Estimates, from a fitted model

# ML-estimated Debye temperature θ_D [K]; ML-estimated hardness [gigapascals]; ML-estimated highest Raman-active frequency [wavenumbers]; ML-estimated atomic volume Ω [Å³ per atom]
Ag₂Hf₂Sc | 256 2.13 210 20.1
CrSe₃Si | 262 3.04 560 22.0
Ga₀.₉₂Sb₁.₀₈Se₀.₁₅ | 252 3.89 240 28.5
FePd₂O₀.₁Te₁.₉ | 177 2.68 260 19.06
Ag₀.₈₈Nb₃O₀.₇₇P₃.₂₃ | 353 7.0 540 15.89
Hg2O (Pn-3m) | 115 1.01 440 19.60
BaNiO₄Pr (I4/mmm, no. 139) | 354 7.0 600 13.82
B₂Co₂Zr | 609 14.8 660 10.57
B₈Ce₂Co₆NiY | 521 14.4 740 11.18
In1.6Bi0.4O3 | 381 7.0 660 13.10
Ag₂AlV | 262 2.38 280 15.95
Cu3Sn5P6 | 284 4.34 330 20.3
CuTe₃.₉₄S₀.₀₆Ir₂ | 161 2.98 230 23.1
Pb₀.₇Ta₀.₃Se₀.₉₇O₀.₀₃ (Fm3̄m, no. 225) | 142 1.22 190 26.4
Bi₀.₆₅Sb₀.₃₅ | 141 0.277 120 33.9
ErSbPt | 256 5.3 160 22.9
BaMoP₂ | 307 5.3 420 22.7
Mn₂Ge₀.₀₈Sb₀.₉₂ | 247 2.19 240 17.57
Cs₀.₁₅K₀.₈₅NbN₂ | 338 5.8 940 18.26
As₃PdSr | 252 4.25 230 21.5
Fe₅P₀.₉₄Pd₂.₀₆ | 308 4.79 370 12.77
As₁₀Ba₅Cd₆Fe₄ | 223 2.94 240 24.8
CuIr₂Te₃.₉S₀.₁ | 160 2.97 240 23.1
LaCu₂.₂Si₀.₅Ge₁.₅ | 360 4.04 320 17.56
Fe1.53Co0.47 | 463 2.73 300 11.74
Al₃CeFe | 363 6.4 380 17.96
ErHfNb | 199 1.95 170 23.3
Eu₀.₀₆Ce₀.₉₄Ir₃ | 152 5.6 250 17.64
FeRuSb₆ | 261 4.26 260 23.1
HfSn₆Y | 201 1.42 170 24.5
La₀.₁Gd₀.₉Ge₃.₁₃Ni₀.₆₈ (Cmmm, no. 65) | 314 4.51 270 18.83
B₂MgSe₈Si₂ | 239 3.52 710 23.0